Machine-learning estimates, not calculations

- tetragonal HfH2(101) covered by orthorhombic Hf3AlN(010): ML-estimated r2SCAN+rVV10 work of separation 3.11 J/m²
- Pnma CuSbS2(100) on I4/mmm Dy2O2Te(102): ML-estimated r2SCAN+rVV10 work of separation 0.83 J/m²
- ferroelectric orthorhombic HfO2(100) covered by bct In(001): ML-estimated r2SCAN+rVV10 (remark: this method failed a lab check: work of separation) work of separation 0.47 J/m²
- orthorhombic Si2N2O(010) covered by hexagonal MoP(10-11): ML-estimated r2SCAN+rVV10 (remark: this method failed a lab check: work of separation) work of separation 2.36 J/m²
- hexagonal Sr(10-11) covered by bcc Cr(100): ML-estimated r2SCAN+rVV10 work of separation 1.43 J/m²
- Fm-3m DyH2(110) on Im-3m Mo(110): ML-estimated r2SCAN+rVV10 work of separation 2.46 J/m²
- tetragonal CuAlS2(110) covered by t-ZrO2(101): ML-estimated r2SCAN+rVV10 work of separation 1.15 J/m²
- face-centered cubic Pb(100) covered by tetragonal NbAs(103): ML-estimated r2SCAN+rVV10 work of separation 1.05 J/m²
- face-centered cubic Au(110) covered by B2 TbZn(110): ML-estimated r2SCAN+rVV10 work of separation 3.09 J/m²
- Pnma Ru2Si(010) on P63/mmc MgMoN2(0001): ML-estimated r2SCAN+rVV10 (remark: this method failed a lab check: work of separation) work of separation 2.24 J/m²
- orthorhombic K2S3(100) covered by marcasite-type NiSb2(010): ML-estimated r2SCAN+rVV10 (remark: this method failed a lab check: work of separation) work of separation 0.51 J/m²
- Ir(111) on top of Zr-terminated SrZrO3(101): ML-estimated r2SCAN+rVV10 (remark: this method failed a lab check: a work of adhesion's change between two substrates) work of separation 1.48 J/m²
- rhombohedral Al4C3(0001) covered by CsCl-type YAg(111): ML-estimated r2SCAN+rVV10 (remark: this method failed a lab check: work of separation) work of separation 1.52 J/m²
- Fm-3m Co2FeAl(110) on I41/a SrAu2O4(110): ML-estimated r2SCAN+rVV10 (remark: this method failed a lab check: work of separation) work of separation 3.52 J/m²
- bcc Cs(100) covered by body-centered cubic V(110): ML-estimated r2SCAN+rVV10 work of separation 0.7 J/m²
- HfO2(010) [Pbca] covered by orthorhombic TiSi(110): ML-estimated r2SCAN+rVV10 (remark: this method failed a lab check: work of separation) work of separation 1.98 J/m²
- B1 MgO(100) covered by α-Ga(111): ML-estimated r2SCAN+rVV10 (remark: this method failed a lab check: work of separation) work of separation 0.56 J/m²
- orthorhombic GeF2(101) covered by rhombohedral PdCoO2(0001): ML-estimated r2SCAN+rVV10 (remark: this method failed a lab check: work of separation) work of separation 1.92 J/m²
- Fm-3m PbF2(110) on F-43m SiC(100): ML-estimated r2SCAN+rVV10 work of separation 1.4 J/m²
- face-centered cubic Rh(100) covered by α-W(111): ML-estimated r2SCAN+rVV10 work of separation 5.47 J/m²
- P-3m1 Co2AlSi2(0001) on Fd-3m MgCu2(100): ML-estimated r2SCAN+rVV10 work of separation 2.69 J/m²
- monoclinic ZrSe3(001) covered by CsCl-type ErMg(111): ML-estimated r2SCAN+rVV10 (remark: this method failed a lab check: work of separation) work of separation 2.62 J/m²
- cubic ScPt(110) covered by cubic Laves phase NdPt2(110): ML-estimated r2SCAN+rVV10 work of separation 2.92 J/m²
- Cmcm Zr3AlN(010) on Pnnm PtGe2(101): ML-estimated r2SCAN+rVV10 work of separation 3.87 J/m²
- cubic V3Sb(110) covered by cubic TaIr3(110): ML-estimated r2SCAN+rVV10 work of separation 6.84 J/m²
- P-62m CaAgP(10-10) on Fm-3m BaTe(100): ML-estimated r2SCAN+rVV10 work of separation 0.81 J/m²
- trigonal MgO2H2(0001) covered by hexagonal Ta5N6(0001): ML-estimated r2SCAN+rVV10 (remark: this method failed a lab check: work of separation) work of separation 2.01 J/m²
- P63/mmc Sr(10-11) on P-6m2 NbN(10-12): ML-estimated r2SCAN+rVV10 work of separation 2.57 J/m²
- hexagonal Zr5Ge3(10-10) covered by hexagonal close-packed Os(0001): ML-estimated r2SCAN+rVV10 work of separation 4.71 J/m²
- orthorhombic Ca3SiO(110) covered by α-Tl(10-10): ML-estimated r2SCAN+rVV10 (remark: this method failed a lab check: work of separation) work of separation 0.93 J/m²
- rhombohedral NaLuS2(10-14) covered by trigonal CaMg2N2(10-11): ML-estimated r2SCAN+rVV10 work of separation 0.73 J/m²
- Fm-3m Ac(111) on Pm-3m ScPt3(110): ML-estimated r2SCAN+rVV10 work of separation 4.25 J/m²